# Learned estimates of DFT results for materials that may not exist (not simulated directly)

CuAs₂ (Pnnm)
functional: ML-GW (G0W0@r2SCAN)
estimated band gap Eg: 0.41 eV

amorphous Ti76Pb24 oxide
functional: ML-r2SCAN+rVV10
remark: a learned potential made the glass
E: 84 GPa

Ag₂Ti(AsO₄)₂ (101̄1) surface (P3̄)
functional: ML-r2SCAN+rVV10
specific surface energy: 0.59 J m⁻²

Nd₂S₃(100) (Pnma)/La₄O₄Se₃(100) (Amm2) interface
functional: ML-r2SCAN+rVV10
remark: this method failed a lab check
work of separation (WoS): 0.76 J m⁻²

LaCuO₂ (R3̄m), Ni(Cu)
functional: ML-r2SCAN with HSE06 band edges
remark: further charges may be stable
(1−/0) acceptor level above the valence band: 2.55 eV

Li₁₇Mg₉Ni₄Sn₉ (I4/mmm)
functional: ML-r2SCAN
estimated band gap Eg: 0.00 eV

Ga2Si2O7 (Ccce)
functional: ML-r2SCAN
static relative permittivity: 8.2

AgIrSiSe₄ (Imma)
functional: ML-r2SCAN
effective mass of holes: 0.77 mₑ

Zr7Ti4Cl22 (P1)
functional: ML-r2SCAN+U+rVV10 and HSE06
ε_inf: 5.16

InGaAs (56.25% In)/MgS heterojunction, (110) orientation, at the in-plane lattice constant of InAs
functional: ML-HSE06 + spin-orbit coupling
remark: this method failed a lab check
CBO (MgS relative to In₀.₅₆₂₅Ga₀.₄₃₇₅As): 1.21 eV

Be3Nb4Cd3Ni2O18 (P-3m1)
functional: ML-r2SCAN+U
remark: without LO-TO splitting
maximum zone-center phonon frequency (no LO-TO splitting): 962 cm^-1

Ca₃Mg₃₃MnZnAg₃ (C2/m)
functional: ML-r2SCAN
shear modulus μ: 24.1 GPa

GaCr3S6 (I41/amd)
functional: ML-r2SCAN+D4
κL (avg., isotopically pure, 300 K, r2SCAN-BTE): 15.8 W m-1 K-1

MgSnS₂ (Pnma)
functional: ML-r2SCAN and HSE06
static relative permittivity: 15.2

Y₀.₅Bi₀.₅ScO₃/LaGa₀.₅Sc₀.₅O₃ heterojunction, (001) orientation, at the in-plane lattice constant of SrTiO₃
functional: an ML model of a dielectric-dependent hybrid + spin-orbit coupling
remark: this method failed a lab check
CBO (LaGa₀.₅Sc₀.₅O₃ relative to Y₀.₅Bi₀.₅ScO₃): 1.40 eV

1L-MoSSe (S side down) contacted by VS₂
functional: ML-r2SCAN+rVV10 with HSE06 band edges
remark: this method failed a lab check
n-type Schottky barrier: 1.11 eV

CsK6Rb4TlF12 (C2/m)
functional: ML-r2SCAN
effective mass of holes: 6.5 mₑ

Na₂Mg₂SnSb₂Te₈ (1 0 1̄) surface (Pc)
functional: ML-r2SCAN
ionization potential: 4.89 eV

LiSc₄AlS₈ (F4̄3m), for T = 300 K
functional: ML-r2SCAN
phonon thermal conductivity of the isotopically pure crystal: 8.2 W m-1 K-1

MgSc₆Si₂S₁₄ (112̄0) surface (P3)
functional: ML-r2SCAN+rVV10
specific surface energy: 0.90 J m⁻²

AcAlSeO₆ (P312), actinium vacancy migration, ion charge: 2, path: the easiest
functional: ML-r2SCAN on a learned potential's paths
diffusion barrier: 2.55 eV

a-Al₂O₃ with a LaW overlayer
functional: ML-r2SCAN
remark: a learned potential made the glass; this method failed a lab check
gate electrode EWF: 3.35 eV

HgBr2 (I4/mmm), (211) surface
functional: ML-r2SCAN+rVV10
ionization potential: 6.99 eV

cesium hexafluorosilicate (Fm3̄m)
functional: ML-r2SCAN
ε_inf: 1.98